Machine-learning estimates, not calculations

With ML-r2SCAN+rVV10, we obtain for a cubic Pb(100)/cubic MgPd(110) junction a work of separation (WoS) of 1.54 J/m².
With ML-r2SCAN+rVV10, we obtain for an orthorhombic Na2PtO2(001)/cubic ZrO2(110) junction a work of separation (WoS) of 1.06 J/m².
Calculations on a hexagonal Co(0001)/cubic SrTl(111) junction with ML-r2SCAN+rVV10 yield a work of separation (WoS) of 2.19 J/m².
Calculations on Fe(110) deposited on orthorhombic perovskite-structured LaScO3(001) with ML-r2SCAN+rVV10 (remark: this method failed a lab check: a work of adhesion's change between two substrates) yield an interfacial cleavage energy of 1.75 J/m².
Calculations on P42/mnm IrO2(100) on Fm-3m NaH(100) with ML-r2SCAN+rVV10 (remark: this method failed a lab check: work of separation) yield a work of separation (WoS) of 0.89 J/m².
With ML-r2SCAN+rVV10, we obtain for a cubic AlP(111)A/trigonal CaI2(0001) junction a work of separation (WoS) of 0.24 J/m².
With ML-r2SCAN+rVV10, we obtain for a tetragonal NbP(001)/cubic PdGa(110) junction a work of separation (WoS) of 3.5 J/m².
Calculations on Co(0001) deposited on Si-terminated A15-structured V3Si(111) with ML-r2SCAN+rVV10 (remark: this method has passed no lab check, and failed one on pairs that react) yield an interfacial cleavage energy of 4.29 J/m².
With ML-r2SCAN+rVV10, we obtain for Fm-3m Rh(110) on Cmcm FeAl6(100) a work of separation (WoS) of 5.17 J/m².
With ML-r2SCAN+rVV10, we obtain for a cubic HfO2(111)/SiC(100) [F-43m] junction a work of separation (WoS) of 3.15 J/m².
Calculations on a tetragonal TaP(001)/tetragonal Ni3P(110) junction with ML-r2SCAN+rVV10 yield a work of separation (WoS) of 4.37 J/m².
With ML-r2SCAN+rVV10, we obtain for an orthorhombic SrRuO3(010)/cubic NbRh3(100) junction a work of separation (WoS) of 4.36 J/m².
Calculations on an orthorhombic AuSn4(010)/cubic Ti3AlN(100) junction with ML-r2SCAN+rVV10 yield a work of separation (WoS) of 2.29 J/m².
Calculations on a cubic Ni(110)/tetragonal CuInTe2(110) junction with ML-r2SCAN+rVV10 (remark: this method failed a lab check: work of separation) yield a work of separation (WoS) of 2.35 J/m².
With ML-r2SCAN+rVV10, we obtain for a trigonal Ag2F(01-11)/tetragonal Y2BiO2(103) junction a work of separation (WoS) of 1.79 J/m².
Calculations on a cubic LuMg(100)/hexagonal Lu(10-10) junction with ML-r2SCAN+rVV10 yield a work of separation (WoS) of 2.25 J/m².
Calculations on a hexagonal WN(0001)/trigonal AlPO4(10-10) junction with ML-r2SCAN+rVV10 (remark: this method failed a lab check: work of separation) yield a work of separation (WoS) of 1.2 J/m².
With ML-r2SCAN+rVV10, we obtain for a tetragonal V3B2(100)/tetragonal Pt3Ge(112) junction a work of separation (WoS) of 5.16 J/m².
With ML-r2SCAN+rVV10, we obtain for La(001) deposited on SiC(110) (zinc blende type) (remark: this method failed its lab check) an interfacial cleavage energy of 2.79 J/m².
With ML-r2SCAN+rVV10, we obtain for a cubic YPd3(100)/tetragonal Ti5Te4(110) junction a work of separation (WoS) of 1.97 J/m².
Calculations on Pm-3m TbZn(110) on P21/m TaSe3(10-2) with ML-r2SCAN+rVV10 yield a work of separation (WoS) of 1.86 J/m².
With ML-r2SCAN+rVV10, we obtain for Pm-3m TbMg(110) on Pm-3m YAg(100) a work of separation (WoS) of 2.04 J/m².
With ML-r2SCAN+rVV10, we obtain for a tetragonal In(101)/cubic Mg2Ge(111) junction (remark: this method failed a lab check: work of separation) a work of separation (WoS) of 0.89 J/m².
Calculations on I4/mcm Mo5Si3(100) on Im-3m V(100) with ML-r2SCAN+rVV10 yield a work of separation (WoS) of 4.86 J/m².
Calculations on an orthorhombic SiS2(010)/orthorhombic Bi2MoO6(110) junction with ML-r2SCAN+rVV10 yield a work of separation (WoS) of 0.24 J/m².
Calculations on a cubic Rh(100)/cubic Ti3AlN(110) junction with ML-r2SCAN+rVV10 yield a work of separation (WoS) of 5.96 J/m².
With ML-r2SCAN+rVV10, we obtain for a hexagonal Ti(10-11)/rhombohedral Ba3Nb2O8(0001) junction (remark: this method failed a lab check: work of separation) a work of separation (WoS) of 1.28 J/m².
With ML-r2SCAN+rVV10, we obtain for a cubic Ti3AlC(100)/orthorhombic Ag3PS4(100) junction (remark: this method failed a lab check: work of separation) a work of separation (WoS) of 2.28 J/m².
Calculations on a rhombohedral CaCN2(11-20)/cubic Si(110) junction with ML-r2SCAN+rVV10 yield a work of separation (WoS) of 1.15 J/m².
With ML-r2SCAN+rVV10, we obtain for Fm-3m Ag(100) on Fm-3m CdO(100) (remark: this method failed a lab check: work of separation) a work of separation (WoS) of 1.22 J/m².
With ML-r2SCAN+rVV10, we obtain for a hexagonal Al5C3N(0001)/tetragonal YPO4(110) junction a work of separation (WoS) of 0.99 J/m².
With ML-r2SCAN+rVV10, we obtain for a cubic TiRu(111)/trigonal BaMg2As2(0001) junction (remark: this method failed a lab check: work of separation) a work of separation (WoS) of 3.1 J/m².